{"compound": "Cs2Hg2S3", "space_group": "Amm2", "system": "temperature: 300", "method": "ML-r²SCAN", "average LTC at 300 K excluding isotope scattering, from r2SCAN Boltzmann transport calculations [W/m·K]": 0.40}
{"compound": "Tl2LuGaTe4", "space_group": "P42/mcm", "method": "ML-r2SCAN+rVV10", "average LTC at 300 K excluding isotope scattering, from r2SCAN Boltzmann transport calculations [W/m·K]": 0.53}
{"compound": "ErY2Al3O9", "space_group": "P63cm", "system": "temperature: 300", "method": "ML-r²SCAN", "average LTC at 300 K excluding isotope scattering, from r2SCAN Boltzmann transport calculations [W/m·K]": 9.4}
{"compound": "Cs2Nd2(SeO3)(PoO3)I4", "space_group": "Pm", "system": "temperature: 300", "method": "ML-r²SCAN", "average LTC at 300 K excluding isotope scattering, from r2SCAN Boltzmann transport calculations [W/m·K]": 0.43}
{"compound": "Gd6LuScAl2S14", "space_group": "P43212", "system": "at 300 kelvin", "method": "ML-r²SCAN", "kL (no isotope scattering) [W/m·K]": 1.79}
{"compound": "Rb2K2ZrPo4", "space_group": "Pmmn", "system": "temperature: 300", "method": "ML-r²SCAN", "average LTC at 300 K excluding isotope scattering, from r2SCAN Boltzmann transport calculations [W/m·K]": 0.275}
{"compound": "Pr8TeS3O8", "space_group": "Pban", "system": "temperature: 300", "method": "ML-r2SCAN+rVV10", "average LTC at 300 K excluding isotope scattering, from r2SCAN Boltzmann transport calculations [W/m·K]": 3.9}
{"compound": "LiCuRhF6", "space_group": "P-31c", "system": "temperature: 300", "method": "ML-r²SCAN", "average LTC at 300 K excluding isotope scattering, from r2SCAN Boltzmann transport calculations [W/m·K]": 2.95}
{"compound": "ZnAl2SiN4", "space_group": "Pmc21", "system": "at 300 K", "method": "ML-r²SCAN", "kL (no isotope scattering) [W/m·K]": 73}
{"compound": "KBaF3", "space_group": "Pnma", "system": "at 300 kelvin", "method": "ML-r2SCAN+U+rVV10", "kL (no isotope scattering) [W/m·K]": 1.17}
{"compound": "ScBiS2O", "space_group": "P21/c", "system": "temperature: 300", "method": "ML-r²SCAN", "average LTC at 300 K excluding isotope scattering, from r2SCAN Boltzmann transport calculations [W/m·K]": 2.55}
{"compound": "Mg4TeSe2S", "space_group": "P-4m2", "method": "ML-r2SCAN+rVV10", "average LTC at 300 K excluding isotope scattering, from r2SCAN Boltzmann transport calculations [W/m·K]": 11.0}
{"compound": "K3ScF6", "space_group": "P21/c", "system": "at 300 kelvin", "method": "ML-r2SCAN+U", "kL (no isotope scattering) [W/m·K]": 0.83}
{"compound": "MgCd3Te4", "space_group": "P-43m", "system": "at 300 K", "method": "ML-r²SCAN", "kL (no isotope scattering) [W/m·K]": 4.5}
{"compound": "Mg3P2", "space_group": "Ia-3", "system": "at 300 K", "method": "ML-r²SCAN", "kL (no isotope scattering) [W/m·K]": 7.0}
{"compound": "CeAt2Br", "space_group": "Cmc21", "system": "temperature: 300", "method": "ML-r2SCAN+rVV10", "average LTC at 300 K excluding isotope scattering, from r2SCAN Boltzmann transport calculations [W/m·K]": 0.91}